Estimates, from a fitted model

# ML-estimated volume per atom [Å³]; ML-estimated thermal conductivity [W/(cm K)]; ML-estimated bulk modulus [GPa]; ML-estimated melting point [K]; ML-estimated Debye temperature [K]
NdCu3Ti4O12, 10.3, 0.0289, 205, 1825, 599
Ba3B2Ir2Pd3Ge3, 20, 0.067, 85, 1444, 235
HfSe (space group P63/mmc), 18.9, 0.065, 141, 2413, 338
Sm5Au2O7, 16.7, 0.0291, 122, 2101, 283
Mn0.9Zn0.1As, 17.6, 0.057, 54, 1167, 296
PrTlHgO3, 18.2, 0.0116, 61, 1212, 196
Na3AlB2O6, 11.2, 0.0208, 64, 1369, 503
Na2FeH4BrO4, 12.6, 0.0241, 35.1, 738, 333
PbNbO5S3I7, 29, 0.0086, 15.2, 604, 136
LaAsSe, 25, 0.0184, 75, 1917, 278
Mn2.82Ni0.18Sn, 15.4, 0.0327, 75, 1243, 306
CaTmCuTe3, 28, 0.0111, 41.5, 1417, 188
KFe2Sb2, 24, 0.0236, 34.4, 1172, 190
LiB0.8N0.2, 9.9, 0.238, 72, 1359, 814
OCu2N0.12P1.88, 14.6, 0.0221, 85, 1107, 319
SrCa3Si6C2, 19.4, 0.069, 68, 1479, 451